Estimates for ideal, clean interfaces

According to ML-r2SCAN+rVV10, the WC(10-11)/PdCoO2(01-15) interface has a work of separation of 3.5 J/m². According to ML-r2SCAN+rVV10, the Co2FeAl(111)/Sc2O2S(0001) interface (remark: this method failed a lab check: work of separation) has a work of separation of 1.3 J/m².